Machine-learning estimates, not calculations

We ran estimated r2SCAN+rVV10 on I4/mcm W2B(001) on Fm-3m LiCl(100) (remark: this method failed a lab check: work of separation) and found that its work of separation W_sep is 0.5 J/m^2.
When CdSnAs2 (100) [I-42d] on CoCr2O4 (100) [Fd-3m] is calculated with estimated r2SCAN+rVV10, the work of separation W_sep is 1.4 J/m^2.
We ran estimated r2SCAN+rVV10 on NbAs2 (20-1) [C2/m] on TmAu (110) [Pm-3m] and found that its work of separation W_sep is 2.5 J/m^2.
When Nb2B3 (010) [Cmcm] on RbI (100) [Fm-3m] is calculated with estimated r2SCAN+rVV10 (remark: this method failed a lab check: work of separation), the work of separation W_sep is 0.5 J/m^2.